Estimates, from a fitted model

# ML-estimated lattice thermal conductivity [W/(m K)]; ML-estimated bulk modulus [GPa]; ML-estimated thermal conductivity κ [W/(m K)]
Ge4SO3 is 3.5 36.3 2.46
Ho0.15Y0.85Mn2.64Zn16.14In3.22 is 2.2 80 18.8
GaAs0.64Sb0.36 is 16 68 12.7
Sn0.4Pb0.6Bi4Te7 is 0.71 36.2 0.88
RuAuEr is 4.1 148 12.1
SbAsS is 1.1 36.0 1.44
Ga3LiAs2Se2 is 9 56 5.5
Bi1.42Sb0.58Te1.85Se1.15 is 1.0 42.9 0.83
Ba0.92Fe4Sb3.01N9.03 is 10 105 8.4
VCuSe2 is 2.2 75 1.82
Cd2CuP2 is 1.7 71 3.44
AgAs2 is 0.72 65 3.97
Bi2Ca2Eu is 2.2 33.3 2.39
K0.04Rb0.96Sb2 is 0.45 17.2 0.72
PtSb7Zr3 is 2.1 100 5.9
RuGe0.1Sb2Te0.9 is 1.3 78 2.08
SiSbSe3 is 1.4 33.3 1.15
Dy6Ga2Eu5 is 1.6 25.5 1.31
CoNb0.344SbTa0.516 is 3.5 153 5.1
CuInC1.7S0.3 is 5.0 79 4.80
HgCu2SbTe4 is 1.0 47.0 1.34
SbTe7P4 is 0.75 27.6 1.00
LuNi0.75Co0.25Sb is 3.9 104 2.59
Mn3Rb2S4 is 1.8 27.6 1.69
Mn2Ca2P3 is 4.9 64 3.52
Cu0.09Ag0.91InTe2 is 1.2 35.7 1.40
Cd3GaSb3 is 1.3 44.9 1.71
Ba0.92Fe3.8Ru0.2Sb12.04 is 1.8 91 1.73
GaTe4Au is 1.2 33.3 1.12
Bi18Zn4Ba21 is 0.67 30.0 0.70
Ca2.97Er1.03Bi3 is 1.5 43.0 1.26
Bi2CaP2 is 1.5 40.9 6.7